1L SnS/Nb(110) interface by ML-r²SCAN+rVV10 => work of adhesion W_adh for rigid separation 4.46 J m-2